Machine-learning estimates, not calculations

| formula | method | remark | work of separation [J/m²] |
|---|---|---|---|
| boron nitride (0001) (layered boron nitride structure) covered by antimony(0001) | estimated r²SCAN+rVV10 | this method failed its lab check | 0.2 |
| Mo₃Ge(110)/LaMg₂(110) stack | estimated r²SCAN+rVV10 | - | 3.1 |
| dinickel silicide (100) (Co2Si type) covered by AgMg(110) | estimated r²SCAN+rVV10 | this method has passed no lab check, and failed one on pairs that react | 2.5 |
| ZrCoBi(110)/tin telluride (100) stack | estimated r²SCAN+rVV10 | - | 1.4 |
| I4/mmm Ca4Bi2O(001) on F-43m GaN(110) | estimated r²SCAN+rVV10 | - | 1.5 |
| calcium zirconate (001) (orthorhombic perovskite type) covered by cerium(001) | estimated r²SCAN+rVV10 | this method failed a lab check: a work of adhesion's change between two substrates | 1.6 |
| AlB2-type yttrium disilicide (10-11)/zirconium pentatelluride (021) stack | estimated r²SCAN+rVV10 | - | 0.7 |
| P21212 Pd7Se4(010) on Fm-3m Co(111) | estimated r²SCAN+rVV10 | - | 2.7 |
| niobium diselenide (0001)/hexagonal cobalt(10-10) stack | estimated r²SCAN+rVV10 | - | 1.5 |
| HfIr₃(100)/MgSe₂(100) stack | estimated r²SCAN+rVV10 | this method failed a lab check: work of separation | 2.9 |
| terbium monotelluride (100)/Y₅Si₃(10-10) stack | estimated r²SCAN+rVV10 | - | 1.4 |
| silver(111)/tantalum dioxide (101) stack | estimated r²SCAN+rVV10 | - | 1.4 |